Rough figures, taken from calculations and perturbed at random.

For the E_f^vac of vacancy-assisted diffusion of substitutional Ti on Ru sites in hcp elemental ruthenium (P6₃/mmc, No. 194), approximate r²SCAN yields about 3.18 eV.
We consider Ti migration by the vacancy mechanism in Pt (Fm-3m, fcc, on Pt's site, paired with a vacancy of Pt) (remark: The lowest form has the vacancy as far from the guest as the definition allows, so they may repel, and be kept together only by the definition), for which the approximate r²SCAN E_f^vac is 0.59 eV.
The value we adopt for the approximate r²SCAN E_f^vac of vacancy-assisted diffusion of substitutional Si on Mo sites in bcc molybdenum (Im3̄m, No. 229) is 3.1 eV.
For the E_f^vac of vacancy-assisted diffusion of substitutional Pt on Rh sites in fcc elemental rhodium (Fm3̄m, No. 225), approximate r²SCAN yields about 2.2 eV.
Density functional theory with approximate r²SCAN puts the E_f^vac for vacancy-assisted diffusion of substitutional W on Ni sites in fcc nickel (Fm3̄m, No. 225) at about 1.2 eV.
Applied to vacancy-assisted diffusion of substitutional Ag on Pt sites in fcc platinum (Fm3̄m, No. 225), approximate r²SCAN gives the E_f^vac as 0.6 eV.
For vacancy-assisted diffusion of substitutional W on Ru sites in hcp elemental ruthenium (P6₃/mmc, No. 194), approximate r²SCAN gives the E_f^vac as about 3.3 eV.
Here the E_f^vac for Zn migration by the vacancy mechanism in Ta (Im-3m, bcc, on Ta's site, paired with a vacancy of Ta) is given by approximate r²SCAN as 2.91 eV.
Within approximate r²SCAN, the E_f^vac for vacancy-assisted diffusion of substitutional Ge on Ru sites in hcp elemental ruthenium (P6₃/mmc, No. 194) comes to about 2.64 eV.
For vacancy-assisted diffusion of substitutional vanadium on Ni sites in fcc nickel (Fm3̄m, No. 225), the E_f^vac at the approximate r²SCAN level of theory is 1.6 eV.
The approximate r²SCAN data give the E_f^vac for vacancy-assisted diffusion of substitutional Mg on Ir sites in fcc iridium (Fm3̄m, No. 225) as 1.7 eV.
Approximate r²SCAN puts the E_f^vac for vacancy-assisted diffusion of substitutional Pt on Rh sites in fcc elemental rhodium (Fm3̄m, No. 225) at 2.09 eV.
Result for Mg migration by the vacancy mechanism in Pt (Fm-3m, fcc, on Pt's site, paired with a vacancy of Pt), approximate r²SCAN level, E_f^vac: 0.68 eV.
